Y2Ca3O6 [I4/mmm, no. 139] by ML-hybrid DFT (HSE06) => high-frequency relative permittivity 3.39
Os5Si4(0001) slab [R-3m, no. 166] by ML-DFT (r2SCAN) => E_surf 1.94 J/m^2
ZnMo4GeC2(0001) slab [P-6m2, no. 187] by ML-DFT (r2SCAN) => E_surf 1.80 J/m^2
rhombohedral nickel chloride (0001) grown on rhombohedral alumina(0001) by ML-r²SCAN+rVV10 with HSE06 band edges => VBM of NiCl2 relative to Al2O3 -1.13 eV